* Ti-La-Ba-Zr-O glass (cation ratio Ti:La:Ba:Zr = 50:34:11:5): ML-r²SCAN (remark: a learned potential made the glass) static relative permittivity ε_r 22.4
* N-Zr-H glass (29 at.% Zr and 24 at.% H, balance N, 2.355 g/cc): ML-r²SCAN (remark: a learned potential made the glass) static relative permittivity ε_r 19.2
* (Si0.73Zr0.27)O2 glass: ML-r²SCAN (remark: a learned potential made the glass) static relative permittivity ε_r 6.35
* B-Mg-Al-O glass (cation ratio B:Mg:Al = 82:12:6): ML-r²SCAN (remark: a learned potential made the glass) static relative permittivity ε_r 4.40
* Hf-Ta-Zr-O glass (cation ratio Hf:Ta:Zr = 44:29:27): ML-r²SCAN (remark: a learned potential made the glass) static relative permittivity ε_r 20.3
* Pb-Se-Ge-Te glass (27 at.% Se, 25 at.% Ge and 21 at.% Te, balance Pb): ML-r²SCAN (remark: a learned potential made the glass) static relative permittivity ε_r 27.9
* Al23.4Si19.2O25.3N32.1 glass: ML-r²SCAN (remark: a learned potential made the glass) static relative permittivity ε_r 8.7
* amorphous W78In13Ga9 oxide: ML-r²SCAN (remark: a learned potential made the glass) static relative permittivity ε_r 10.1
* Si24.4B13Y3.3O31.4N27.9 glass: ML-r²SCAN (remark: a learned potential made the glass) static relative permittivity ε_r 6.54
* amorphous La66Fe34 oxide: ML-r²SCAN (remark: a learned potential made the glass) static relative permittivity ε_r 22.4
* amorphous As39Se40S21: ML-r²SCAN (remark: a learned potential made the glass) static relative permittivity ε_r 10.2
* IGZO glass (In:Ga:Zn = 76:14:10): ML-r²SCAN (remark: a learned potential made the glass) static relative permittivity ε_r 15.4